ML estimates for known or invented materials (not calculations).

Tl2H2Se in C2/m
functional: ML-r²SCAN+rVV10
hole mass: 0.52 m_0

SrCrO₄ in I4₁/amd
functional: ML-r2SCAN
hole mass: 4.8 m_0